Estimates, from a fitted model

ML-estimated Debye temperature [K]
Ag0.1V0.9 (Im-3m) = 387
Zn0.584Hg2.336Ge1.02Te2 = 135
AlIn2As3 = 277
Na0.8Sr0.2V4Cu3O12 = 638
As1.69Cu2Sb0.31Sr = 228
TbAgCu4 = 273
Eu5In4P5 = 235
ErCr2Ge2 = 323